monolayer BiOI on Au(111)
functional: ML-r²SCAN+rVV10
work of adhesion W_adh for rigid separation: 0.43 J/m^2

Co (10-10)/monolayer PtS2 junction
functional: ML-r²SCAN+rVV10
work of adhesion W_adh for rigid separation: 2.06 J/m^2

Ir (110)/monolayer HfSe2 junction
functional: ML-r²SCAN+rVV10
work of adhesion W_adh for rigid separation: 1.63 J/m^2

monolayer SnSe on As(01-12)
functional: ML-r²SCAN+rVV10
work of adhesion W_adh for rigid separation: 0.44 J/m^2